# Learned estimates of DFT results for possibly hypothetical materials

According to ML-r2SCAN+rVV10, quasi-harmonic to first order, Th3PAs3 (P213) has a mean linear thermal expansion coefficient at 300 K from r2SCAN of 9.0 ×10⁻⁶ K⁻¹. At the ML-DFT-r2SCAN level, AlIn6GaSb8 (Pnma) shows an average linear thermal expansion coefficient at 300 K of 6.2 ×10⁻⁶ K⁻¹. According to ML-r2SCAN, quasi-harmonic to first order, lanthanum yttrium silicide (LaY7Si16) (I41/amd) has a mean linear thermal expansion coefficient at 300 K from r2SCAN of 13.2 ×10⁻⁶ K⁻¹. At the ML-DFT-r2SCAN level, yttrium magnesium titanium sulfide (YMgTiS4) (Imma) shows an average linear thermal expansion coefficient at 300 K of 7.7 ×10⁻⁶ K⁻¹. According to ML-DFT-r2SCAN, lanthanum vanadium gallium germanide (La2V2GaGe5) (Immm) has an average linear thermal expansion coefficient at 300 K of 13.7 ×10⁻⁶ K⁻¹. According to ML-r2SCAN+rVV10, quasi-harmonic to first order, calcium monotelluride (F-43m) has a mean linear thermal expansion coefficient at 300 K from r2SCAN of 4.9 ×10⁻⁶ K⁻¹. At the ML-DFT-r2SCAN level, strontium molybdate(VI) (I41/a) shows an average linear thermal expansion coefficient at 300 K of 11.9 ×10⁻⁶ K⁻¹. At the ML-DFT-r2SCAN level, Sc3Al2 (P42/mnm) shows an average linear thermal expansion coefficient at 300 K of 11.2 ×10⁻⁶ K⁻¹.